{"compound": "Rb7HoSe5", "space_group": "Fm-3m", "method": "ML-r²SCAN+rVV10 shifted to the HSE06 gap", "onset of direct absorption at 10 per μm [eV]": 3.9}
{"compound": "F₈H₁₀N₁₈", "space_group": "No. 2", "method": "ML-r²SCAN+rVV10 shifted to the HSE06 gap", "onset of direct absorption at 10 per μm [eV]": 5.6}